None of the values below was calculated or measured; each is a machine-learned estimate of what the named method would yield. Some random noise has been added.

In this work, the segregation energy (minimum dopant energy over interface sites minus its energy within the semiconductor) for the TiGa3/Si(001) interface with Be at a site normally held by Si (remark: an idealized interface) at the ML-estimated r2SCAN level is about -2.22 eV.
The short answer is that the ML-estimated r2SCAN segregation energy for an interface between Au2Ga and Ge(001) containing one Mo atom in an interstitial position (remark: an idealized interface) is about -2.5 eV.
Based on ML-estimated r2SCAN, the solute segregation energy (energy with the dopant at its preferred interface site less that with it in the semiconductor) for HfGe (FeB type) on Si(111) with S at an interstitial site at the interface (remark: an idealized interface) is estimated at -1.69 eV.
If you need the solute segregation energy (energy with the dopant at its preferred interface site less that with it in the semiconductor) for P at a site normally held by Ge at the junction of TiSi2 and Ge(110) (remark: an idealized interface), ML-estimated r2SCAN gives about -1.2 eV.
For reference, the ML-estimated r2SCAN segregation energy per atom (most stable interface position minus a position inside the semiconductor) for the Ti/Si(001) heterointerface hosting the Ag interstitial (remark: an idealized interface) is -2.59 eV.
Within the ML-estimated r2SCAN approximation, the energy of segregation (dopant at the optimal interface site minus dopant in the semiconductor) for the B_Si substitutional defect at the interface between Rh2Si and Si(111) (remark: an idealized interface) takes the value -1.3 eV.
[ML-estimated r2SCAN] The segregation energy (minimum dopant energy over interface sites minus its energy within the semiconductor) for an interstitial Cu atom at the buried interface of V4As3-covered Si(111) (remark: an idealized interface) is -1.0 eV.
We report the ML-estimated r2SCAN interfacial segregation energy for Sb occupying one Si site at the junction of Hf5Ge3 and Si(001) (remark: an idealized interface) as -0.7 eV.
Applied to a single Mo interstitial at the buried interface of WGe2-covered Ge(111) (remark: an idealized interface), ML-estimated r2SCAN gives the dopant segregation energy (positive if the dopant prefers the semiconductor interior to every interface site) as about -2.8 eV.
Property: bulk-to-interface segregation energy; system: Sn substituting for Ge sitting between the SrSi (relaxed from COD 1538529) film and the Ge(001) surface (remark: an idealized interface); ML-estimated r2SCAN value: -0.5 eV.
The entry for the Cu interstitial where YRh meets Si(001) (remark: an idealized interface) records the ML-estimated r2SCAN minimum segregation energy (interface minus semiconductor interior, at the most favourable site) as -1.7 eV.
This section concerns an extra Nb atom between lattice sites where Ni3Ge meets Si(111) (remark: an idealized interface), whose bulk-to-interface segregation energy in ML-estimated r2SCAN is -1.78 eV.
The value we adopt for the ML-estimated r2SCAN energy of segregation (dopant at the optimal interface site minus dopant in the semiconductor) of a single Al interstitial at the junction of WGe2 and Si(111) (remark: an idealized interface) is -2.2 eV.
